PbB4S7 [Pmn21, #31]
functional: ML-r2SCAN
distance to the next conduction band: 0.07 eV

RbCu2VS4 [Ama2]
functional: ML-r2SCAN+rVV10
distance to the next conduction band: 0.00 eV